Estimates for ideal, clean interfaces

{"formula": "monoclinic NbTe2(10-1)/L10 NbIr(101) interface", "xc": "ML-estimated r²SCAN+rVV10", "separation work [J m-2]": 1.6}
{"formula": "cubic Pd13Te3(100)/tetragonal Ta2Si(211) interface", "xc": "ML-estimated r²SCAN+rVV10", "separation work [J m-2]": 3.9}
{"formula": "hexagonal Ru(10-10)/AuCu3-type TmIn3(111) interface", "xc": "ML-estimated r²SCAN+rVV10", "separation work [J m-2]": 3.6}
{"formula": "cubic LaH2(111)/tetragonal Zr2Ni(110) interface", "xc": "ML-estimated r²SCAN+rVV10", "separation work [J m-2]": 2}
{"formula": "hexagonal Hf3Al3C5(0001)/fcc Pt(100) interface", "xc": "ML-estimated r²SCAN+rVV10", "separation work [J m-2]": 5.2}
{"formula": "Cu(111) on La2SiO5(−101) (X1 oxyorthosilicate structure)", "xc": "ML-estimated r²SCAN+rVV10", "remark": "this method failed a lab check: a work of adhesion's change between two substrates", "ideal work of separation (W_sep) [J m-2]": 0.9}
{"formula": "I41/amd MoB(001) on Pnma SnSe(100)", "xc": "ML-estimated r²SCAN+rVV10", "remark": "this method failed a lab check: work of separation", "separation work [J m-2]": 1}
{"formula": "fluorite-type RaF2(111)/rhombohedral CaPtF6(01-12) interface", "xc": "ML-estimated r²SCAN+rVV10", "separation work [J m-2]": 2.1}
{"formula": "tetragonal Nb5Se4(110)/bcc Li(100) interface", "xc": "ML-estimated r²SCAN+rVV10", "separation work [J m-2]": 1.3}
{"formula": "fcc Cu(110)/monoclinic HgCdO2(010) interface", "xc": "ML-estimated r²SCAN+rVV10", "remark": "this method failed a lab check: work of separation", "separation work [J m-2]": 1.5}
{"formula": "cubic YIr2(100)/rock-salt TbAs(100) interface", "xc": "ML-estimated r²SCAN+rVV10", "separation work [J m-2]": 2.4}
{"formula": "orthorhombic Y4C5(010)/cubic PbSe(111) interface", "xc": "ML-estimated r²SCAN+rVV10", "remark": "this method failed a lab check: work of separation", "separation work [J m-2]": 1.3}
{"formula": "hcp Tl(10-11)/β-YSF(0001) interface", "xc": "ML-estimated r²SCAN+rVV10", "remark": "this method failed a lab check: work of separation", "separation work [J m-2]": 0.4}
{"formula": "tetragonal Sn(101)/orthorhombic V3B4(001) interface", "xc": "ML-estimated r²SCAN+rVV10", "separation work [J m-2]": 3.2}
{"formula": "CsCl-type HoHg(111)/cubic SrCl2(111) interface", "xc": "ML-estimated r²SCAN+rVV10", "remark": "this method failed a lab check: work of separation", "separation work [J m-2]": 0.7}
{"formula": "R-3c Ni3C(01-12) on P63/mmc Na3As(0001)", "xc": "ML-estimated r²SCAN+rVV10", "remark": "this method failed a lab check: work of separation", "separation work [J m-2]": 1.8}